Estimates, from a fitted model

The ML-estimated bandgap characteristic of Cs₂AgBiBr₅.₂Cl₀.₈ is 2.50 electronvolts.
Zn₀.₃₄Cd₀.₆₆Se is described by an ML-estimated fundamental band gap of 1.96 eV.